Estimates from a network trained on simulations for real and hypothetical materials (not first-principles results):

ML-r2SCAN gives ZnNiGe [P4mm] a bulk modulus B of 120 GPa.